MoNi3 on GaN(0001) | ML-r²SCAN with HSE06 band edges (remark: this method failed a lab check) | electron barrier: 1.0 eV
NbN on Si(001), with segregated Mg | ML-r²SCAN with HSE06 band edges (remark: this method failed a lab check) | electron barrier: 0.6 eV
PdPb2 on O-terminated diamond(111) | ML-r²SCAN with HSE06 band edges (remark: this method failed a lab check) | electron barrier: 4.0 eV
InAs(110) with a TaAl₃ overlayer | ML-r²SCAN with HSE06 band edges (remark: this method failed a lab check) | electron barrier: -0.5 eV